Estimates for ideal, clean interfaces

{"formula": "trigonal HfSe2(0001)/monoclinic Cu2SnS3(010)", "xc": "ML-predicted r2SCAN+rVV10", "work of separation [J/m²]": 0.3}
{"formula": "cubic PdSb2(110)/cubic CdTe(110)", "xc": "ML-predicted r2SCAN+rVV10", "remark": "this method failed a lab check: work of separation", "work of separation [J/m²]": 0.8}
{"formula": "cubic Au(110)/rhombohedral RbSmO2(0001)", "xc": "ML-predicted r2SCAN+rVV10", "remark": "this method failed a lab check: work of separation", "work of separation [J/m²]": 0.7}
{"formula": "P63/mmc PtSn(10-10) on I-42d CuInS2(101)", "xc": "ML-predicted r2SCAN+rVV10", "remark": "this method failed a lab check: work of separation", "work of separation [J/m²]": 1.1}